Estimates, from a fitted model

Columns: ML-estimated elastic constant C44 [GPa]; ML-estimated bulk modulus [GPa]
calcium arsenide (CaAs2) (P63/mmc, #194) | 33.5, 45
nickel lead selenide (NiPbSe3) | 19.1, 47
Cu2SiPd | 74, 150
intermetallic Pd0.1Pt0.9 | 84, 280
intermetallic Ti0.64V0.36 | 36.1, 120
SrP2Br8 | 7.1, 13
TmNO4 | 33.5, 90
Lu(HO)3 | 29.0, 76